Estimates, from a fitted model

For each compound: ML-estimated index n; ML-estimated volume per atom [Å³/atom]; ML-estimated energy gap [eV]; ML-estimated Debye temperature [K]
KNaWH4O6 | 1.59 12.6 4.77 290
K2WO6H4 | 1.58 13.4 4.71 250
SrHf6P2N12 | 2.62 12.1 2.65 450
CsAuC2N2 | 1.67 26 3.81 130
IrWSeO6 | 2.36 12.9 2.34 310
F6FeK3 | 1.41 16.4 3.98 330
ZnGeSb2 | 3.72 28 0.54 260
Ca0.2Ba0.8O | 1.94 19.6 4.19 310
KMnBrO4 | 1.86 16.3 2.20 270
Be(NH3)2Cl2 (space group Imma) | 1.57 11.2 6.70 360
AuBr0.98I0.02 | 2.42 28 2.60 77
CoNP2HPbO9 | 1.81 12.1 3.08 320
Ca3SiO4F2 | 1.62 13.0 7.07 540
Ba3Fe(BO3)3 | 1.85 13.2 2.63 380
CsNaSmSbO5 | 1.81 16.3 4.06 330
K0.8Ag0.2GaAs2O7 (space group P-1) | 1.71 13.7 3.87 380
Al4SnS6.8Se0.2 | 2.31 23 3.29 300
NaTiFe2CoO6 | 2.27 10.7 1.64 490
KLuO2 | 1.84 15.3 5.97 390
Ga2Al9P11 | 2.84 20 2.46 500
CsCa3AsCl4 | 1.92 30 2.85 250
TeS | 3.58 28 1.38 170
C2O | 1.81 13.2 3.21 300
Ho2WO6 | 2.11 12.5 3.87 410
KYb2CuAgF10 | 1.52 13.6 4.30 300
CuGa0.92In0.08S2 | 2.65 19.0 2.35 340
In2TeS2 | 2.47 30 1.98 180
NdLaO3 | 2.11 16.0 5.06 380
Ba2Fe0.0746CuHg0.8584O4.16 (space group P4/mmm) | 2.34 17.6 1.43 260
RbCa3Si2SbP4 | 2.95 25 1.44 300
Sc0.28Al0.72N | 2.25 11.1 4.94 780
Cs6Sn3Br2Cl20 | 1.69 32 3.59 130